1. Ni2MnGa in I4/mmm: ML-r2SCAN (remark: without LO-TO splitting) highest-frequency Γ mode without LO–TO splitting 261 1/cm
2. cubic Cu3 Mn1 Te4 in P-43m: ML-r²SCAN+rVV10 estimated Eg 0.0 eV
3. amorphous As-Se (41 at.% Se, balance As): ML-r²SCAN with HSE06's shift (remark: a learned potential made the glass; this method failed a lab check) estimated Tauc bandgap Eg 1.3 eV
4. NaK2AuPb3Sn in Pmn21, (100) surface: ML-r²SCAN+rVV10 E_vac − E_VBM 3.1 eV